Surrogate-model predictions

1. cubic Pd3Sn(111) deposited on cubic K2O(111): estimated r2SCAN+rVV10 (remark: this method failed a lab check: work of separation) work of separation 0.6 J m-2
2. orthorhombic Pd7Se4(110) deposited on orthorhombic IrSi(101): estimated r2SCAN+rVV10 work of separation 2.6 J m-2
3. tetragonal Nb4N5(001) deposited on tetragonal Hf2Si(001): estimated r2SCAN+rVV10 work of separation 3.8 J m-2
4. P6/mmm SrAg5(10-10) on P21/c Bi2O3(010): estimated r2SCAN+rVV10 (remark: this method failed a lab check: work of separation) work of separation 1 J m-2